Machine-learning estimates, not calculations

P-6m2 WC(11-20) on P-62m SrP(10-10) was studied in ML-estimated r2SCAN+rVV10 (remark: this method failed a lab check: work of separation), where its separation work equals 2.22 J m-2. the HfSiO4(100)–Mg(0001) interface was studied in ML-estimated r2SCAN+rVV10 (remark: this method failed a lab check: a work of adhesion's change between two substrates), where its ideal work of separation (W_sep) equals 0.82 J m-2. Within ML-estimated r2SCAN+rVV10, Nb6C5(11-1) on an Au(100) substrate is found to have a separation work of 3.15 J m-2. CaTi2O4(010) on a CaCrO4(110) substrate was studied in ML-estimated r2SCAN+rVV10 (remark: this method failed a lab check: work of separation), where its separation work equals 2.5 J m-2. P213 CoSi(100) on Fm-3m K2O(110) was studied in ML-estimated r2SCAN+rVV10 (remark: this method failed a lab check: work of separation), where its separation work equals 1.27 J m-2. Ni2In3(10-10) on a CoSi2(110) substrate was studied in ML-estimated r2SCAN+rVV10, where its separation work equals 2.71 J m-2. Within ML-estimated r2SCAN+rVV10, P4/nmm PaAs2(001) on Fm-3m CdF2(110) (remark: this method failed a lab check: work of separation) is found to have a separation work of 1.46 J m-2. P21/m HfTe3(001) on P-6m2 MoP(10-11) was studied in ML-estimated r2SCAN+rVV10, where its separation work equals 1.43 J m-2.